Surrogate-model predictions

At the ML-predicted r2SCAN+rVV10 level, an Al(111) (Fm-3m)/Ba5Nb4O15(0001) (P-3m1) junction (remark: this method failed a lab check: work of separation) shows a work of separation of 0.91 J/m². According to ML-predicted r2SCAN+rVV10, a GeTe(110) (Fm-3m)/SrS2(112) (I4/mcm) junction has a work of separation of 0.79 J/m². At the ML-predicted r2SCAN+rVV10 level, a CoGe2(110) (Cmce)/CdGeAs2(100) (I-42d) junction (remark: this method failed a lab check: work of separation) shows a work of separation of 1.87 J/m². At the ML-predicted r2SCAN+rVV10 level, a RuO2(100) (P42/mnm)/BaMoO3(100) (Pm-3m) junction shows a work of separation of 1.99 J/m².